Surrogate-model predictions

With ML-estimated HSE06, we obtain for Sb in interstitial configuration with charge +1 in rutile TiO2 a migration barrier of 1.12 eV.